Machine-learning estimates, not calculations

Within estimated r2SCAN+rVV10, tetragonal AlInAs₂(112) [zincblende (110)] grown on cubic TiCoSb(110) is found to have an interfacial work of separation of 2.27 J/m2.
monoclinic MoTe₂(001) grown on tetragonal CsAgO(110) was studied in estimated r2SCAN+rVV10 (remark: this method failed a lab check: work of separation), where its interfacial work of separation equals 0.4 J/m2.
trigonal CaMg₂N₂(0001) grown on α-CaF₂(111) was studied in estimated r2SCAN+rVV10, where its interfacial work of separation equals 0.44 J/m2.
Within estimated r2SCAN+rVV10, delafossite PtCoO₂(011̄2) grown on hexagonal Ta₂AlC(0001) is found to have an interfacial work of separation of 4.35 J/m2.